Surrogate-model predictions for materials that may not exist

the a-Sm0.8Hf0.2O1.6/InGaP2 interface was studied in ML-r²SCAN with hybrid band edges (remark: a learned potential made the glass; this method failed a lab check; 4f levels left out), where its CBO (Sm0.8Hf0.2O1.6 minus InGaP2) equals 1.68 eV.

Within ML-r²SCAN with hybrid band edges, the a-Y0.6Ta0.4O1.9/GaN interface (remark: a learned potential made the glass; this method failed a lab check) is found to have a CBO (Y0.6Ta0.4O1.9 minus GaN) of 1.58 eV.

the a-Nb0.6Y0.4O2.1/4H-SiC interface was studied in ML-r²SCAN with hybrid band edges (remark: a learned potential made the glass; this method failed a lab check), where its CBO (Nb0.6Y0.4O2.1 minus 4H-SiC) equals -0.28 eV.

Within ML-r²SCAN with hybrid band edges, amorphous Al0.8Ti0.2O1.16N0.29 on GaN (remark: a learned potential made the glass; this method failed a lab check) is found to have a CBO (Al0.8Ti0.2O1.16N0.29 minus GaN) of 1.50 eV.

amorphous Ti0.6Si0.4O1.22N0.52 on 4H-SiC was studied in ML-r²SCAN with hybrid band edges (remark: a learned potential made the glass; this method failed a lab check), where its CBO (Ti0.6Si0.4O1.22N0.52 minus 4H-SiC) equals -0.04 eV.

the a-C2Sr2O5/4H-SiC interface was studied in ML-r²SCAN with hybrid band edges (remark: a learned potential made the glass; this method failed a lab check), where its CBO (C2Sr2O5 minus 4H-SiC) equals 0.71 eV.

Within ML-r²SCAN with hybrid band edges, amorphous Y2O3 on Si3Ge (remark: a learned potential made the glass; this method failed a lab check) is found to have a CBO (Y2O3 minus Si3Ge) of 1.77 eV.

the a-Ca0.8Ba0.2O/Ge interface was studied in ML-r²SCAN with hybrid band edges (remark: a learned potential made the glass; this method failed a lab check), where its CBO (Ca0.8Ba0.2O1 minus Ge) equals 1.95 eV.

the a-Dy0.6Al0.4O1.5/SiGe interface was studied in ML-r²SCAN with hybrid band edges (remark: a learned potential made the glass; this method failed a lab check; 4f levels left out), where its CBO (Dy0.6Al0.4O1.5 minus SiGe) equals 2.21 eV.

Within ML-r²SCAN with hybrid band edges, the a-Al0.9La0.1O1.5/GaN interface (remark: a learned potential made the glass; this method failed a lab check) is found to have a CBO (Al0.9La0.1O1.5 minus GaN) of 2.57 eV.

the a-Lu0.9Ho0.1O1.29N0.14/4H-SiC interface was studied in ML-r²SCAN with hybrid band edges (remark: a learned potential made the glass; this method failed a lab check; 4f levels left out), where its CBO (Lu0.9Ho0.1O1.29N0.14 minus 4H-SiC) equals -0.08 eV.

Within ML-r²SCAN with hybrid band edges, the a-Hf0.6Mg0.4O1.6/Ge interface (remark: a learned potential made the glass; this method failed a lab check) is found to have a CBO (Hf0.6Mg0.4O1.6 minus Ge) of 2.86 eV.

Within ML-r²SCAN with hybrid band edges, the a-P0.7N0.3O2.2/GaN interface (remark: a learned potential made the glass; this method failed a lab check) is found to have a CBO (P0.7N0.3O2.2 minus GaN) of 4.10 eV.

amorphous Y0.9Ga0.1O1.5 on monolayer WS2 was studied in ML-r²SCAN with hybrid band edges (remark: a learned potential made the glass; this method failed a lab check), where its CBO (Y0.9Ga0.1O1.5 minus WS2) equals 2.96 eV.

the a-YO0.91N0.39/GaN interface was studied in ML-r²SCAN with hybrid band edges (remark: a learned potential made the glass; this method failed a lab check), where its CBO (Y1O0.91N0.39 minus GaN) equals 0.75 eV.

Within ML-r²SCAN with hybrid band edges, the a-Si0.6Al0.4O0.72N0.72/SiGe interface (remark: a learned potential made the glass; this method failed a lab check) is found to have a CBO (Si0.6Al0.4O0.72N0.72 minus SiGe) of 2.33 eV.

the a-Hf2Ta2O9/4H-SiC interface was studied in ML-r²SCAN with hybrid band edges (remark: a learned potential made the glass; this method failed a lab check), where its CBO (Hf2Ta2O9 minus 4H-SiC) equals 0.53 eV.

the a-Nb0.9Ti0.1O2.45/SiGe3 interface was studied in ML-r²SCAN with hybrid band edges (remark: a learned potential made the glass; this method failed a lab check), where its CBO (Nb0.9Ti0.1O2.45 minus SiGe3) equals 0.65 eV.

amorphous Ho2Zr2O7 on GaN was studied in ML-r²SCAN with hybrid band edges (remark: a learned potential made the glass; this method failed a lab check; 4f levels left out), where its CBO (Ho2Zr2O7 minus GaN) equals 1.47 eV.

amorphous AlPO4 on InP was studied in ML-r²SCAN with hybrid band edges (remark: a learned potential made the glass; this method failed a lab check), where its CBO (AlPO4 minus InP) equals 4.48 eV.

Within ML-r²SCAN with hybrid band edges, amorphous Ta0.9B0.1O2.4 on SiGe (remark: a learned potential made the glass; this method failed a lab check) is found to have a CBO (Ta0.9B0.1O2.4 minus SiGe) of 0.95 eV.

Within ML-r²SCAN with hybrid band edges, amorphous Si0.8Tm0.2O1.9 on monolayer WS2 (remark: a learned potential made the glass; this method failed a lab check; 4f levels left out) is found to have a CBO (Si0.8Tm0.2O1.9 minus WS2) of 2.43 eV.

the a-TaYO4/1L MoTe2 interface was studied in ML-r²SCAN with hybrid band edges (remark: a learned potential made the glass; this method failed a lab check), where its CBO (TaYO4 minus MoTe2) equals 1.62 eV.

the a-Ti0.7Al0.3O1.85/GaN interface was studied in ML-r²SCAN with hybrid band edges (remark: a learned potential made the glass; this method failed a lab check), where its CBO (Ti0.7Al0.3O1.85 minus GaN) equals 0.94 eV.

Within ML-r²SCAN with hybrid band edges, the a-Si0.9Dy0.1O1.95/GaN interface (remark: a learned potential made the glass; this method failed a lab check; 4f levels left out) is found to have a CBO (Si0.9Dy0.1O1.95 minus GaN) of 3.78 eV.

Within ML-r²SCAN with hybrid band edges, the a-Al0.8Mg0.2O1.4/4H-SiC interface (remark: a learned potential made the glass; this method failed a lab check) is found to have a CBO (Al0.8Mg0.2O1.4 minus 4H-SiC) of 0.84 eV.

Within ML-r²SCAN with hybrid band edges, amorphous Ga0.7Si0.3O1.65 on GaN (remark: a learned potential made the glass; this method failed a lab check) is found to have a CBO (Ga0.7Si0.3O1.65 minus GaN) of 1.34 eV.

Within ML-r²SCAN with hybrid band edges, the a-Nb0.8Ho0.2O2.3/1L WS2 interface (remark: a learned potential made the glass; this method failed a lab check; 4f levels left out) is found to have a CBO (Nb0.8Ho0.2O2.3 minus WS2) of 0.27 eV.

amorphous RhBO3 on 4H-SiC was studied in ML-r²SCAN with hybrid band edges (remark: a learned potential made the glass; this method failed a lab check), where its CBO (RhBO3 minus 4H-SiC) equals 0.54 eV.

Within ML-r²SCAN with hybrid band edges, the a-Si0.9P0.1O2.05/Ge interface (remark: a learned potential made the glass; this method failed a lab check) is found to have a CBO (Si0.9P0.1O2.05 minus Ge) of 4.38 eV.

the a-Nd2O3/1L WSe2 interface was studied in ML-r²SCAN with hybrid band edges (remark: a learned potential made the glass; this method failed a lab check; 4f levels left out), where its CBO (Nd2O3 minus WSe2) equals 2.74 eV.

Within ML-r²SCAN with hybrid band edges, the a-Si0.7Lu0.3O1.85/GaN interface (remark: a learned potential made the glass; this method failed a lab check) is found to have a CBO (Si0.7Lu0.3O1.85 minus GaN) of 3.28 eV.